B2Br4 (Pbca) by ML-r2SCAN+rVV10 shifted to the HSE06 gap → index of refraction at 589 nm 1.94